Crystal & Functional & Remark & Elastic modulus (E) [GPa] \\
\hline
amorphous C58Te27Y15 at 2.626 g/cm³ & ML-r2SCAN+rVV10 & a learned potential made the glass & 114 \\
amorphous Mo45Hf30Si25 oxynitride with 50% N & ML-r2SCAN+rVV10 & a learned potential made the glass & 143 \\
amorphous Au41Al33La26 oxide & ML-r2SCAN+rVV10 & a learned potential made the glass & 76 \\
amorphous HfO2–La2O3–Al2O3 (75 mol% HfO2, 15.6 mol% La2O3, 9.4 mol% Al2O3) & ML-r2SCAN+rVV10 & a learned potential made the glass & 123 \\
amorphous Ga2O3–Al2O3–SnO2–BaO (23.7 mol% Ga2O3, 20.1 mol% Al2O3, 31.7 mol% SnO2, 24.5 mol% BaO) & ML-r2SCAN+rVV10 & a learned potential made the glass & 95 \\
amorphous Al0.41Si0.32Sc0.27O1.38N0.19 & ML-r2SCAN+rVV10 & a learned potential made the glass & 124 \\
amorphous MgO–La2O3–Y2O3–SiO2 (55.8 mol% MgO, 16.2 mol% La2O3, 13.6 mol% Y2O3, 14.3 mol% SiO2) & ML-r2SCAN+rVV10 & a learned potential made the glass & 101 \\
amorphous In12Sb13S75 & ML-r2SCAN+rVV10 & a learned potential made the glass & 21.1 \\
amorphous In2O3–ZnO–GeO2–Ga2O3 (34 mol% In2O3, 51.4 mol% ZnO, 9.7 mol% GeO2, 4.9 mol% Ga2O3) & ML-r2SCAN+rVV10 & a learned potential made the glass & 101 \\
amorphous Zr68Ta8Al7P17 (at.%) & ML-r2SCAN meta-GGA & a learned potential made the glass; the modulus is about 15% above a fully relaxed glass's & 110 \\
amorphous Ta2O5–Ga2O3–SnO2–SiO2 (51.2 mol% Ta2O5, 14 mol% Ga2O3, 18.2 mol% SnO2, 16.5 mol% SiO2) & ML-r2SCAN+rVV10 & a learned potential made the glass & 90 \\
amorphous Co39Ni45Y10Si6 & ML-r2SCAN meta-GGA & a learned potential made the glass; the modulus is about 15% above a fully relaxed glass's & 118 \\